At the ML-DFT (r2SCAN) level, CsPt2La2Ga2As2 in P2_1/m shows a formation enthalpy of -1.1 eV/atom. According to ML-r2SCAN+rVV10, the GaAs (110)/LiGa (111) interface (remark: this method failed a lab check) has a work of separation of 0.9 J/m². At the ML-DFT (r2SCAN) level, a ZrNi2Ga contact to InGaP2 (001) shows a specific interface energy γi of 0.0 J/m². At the ML-r2SCAN+U level, Ba3Ga2RhO9 in Pmc2_1 shows a hole effective mass mh* of 7 m_e.